According to ML-r2SCAN+rVV10, amorphous B73Ga16Hf11 oxide (remark: a learned potential made the glass) has an E of 50.9 GPa.
According to ML-r2SCAN, tetragonal Au9Ru2Pd15CuHf3(111) [P4mm] has an electron work function of 4.72 eV.
According to ML-HSE06, orthorhombic ZnNa2OF2 [Cmc21] has an estimated band-gap energy of 4.04 eV.
According to an ML model of the study of a defect (r2SCAN+rVV10, against HSE06's band edges, with one trapped carrier's self-interaction removed), a F substitutional on S (F_S) in monoclinic SnBaSeS [P21/c] (remark: further charges may be stable) has a formation energy of the defect with the Fermi level at mid-gap, under growth conditions that favour it of 1.23 eV.
At the ML-r2SCAN+U on a learned potential's paths level, B diffusion via vacancies in monoclinic B5I2O12 [C2] (ion charge: 3, path: the easiest) shows a migration energy of 1.92 eV.
At the ML-r2SCAN level, LiH2PO4·2H2O [P212121] shows an effective mass (holes) of 20.8 m0.
At the ML-r2SCAN+rVV10 level, rhombohedral CdGe6Se7 [R3] (temperature: 300) shows a κL (avg., isotopically pure, 300 K, r2SCAN-BTE) of 1.39 W m⁻¹ K⁻¹.
At the ML-r2SCAN level, monoclinic PdMoSr2O6 [C2/m] (T/K = 300) shows an isotopically pure κph of 3.6 W m⁻¹ K⁻¹.
At the ML-HSE06 level, Pa2Ta4N9Cl3 [C2/m] shows a high-frequency dielectric constant ε∞ of 6.80.
According to ML-r2SCAN, amorphous Ta17Pb4Se67Sn12 (remark: a learned potential made the glass) has a static dielectric constant ε0 of 18.2.
At the ML-DD-RSH-CAM level, a W substitutional on Ta (W_Ta) in monoclinic TaGaO4 [C2/c] (remark: further charges may be stable) shows a (0/−1) acceptor level above the valence band of 5.08 eV.
At the ML-r2SCAN+rVV10 level, trigonal Ga2CdS4 [P-3m1] (T/K = 300) shows an isotopically pure κph of 7.7 W m⁻¹ K⁻¹.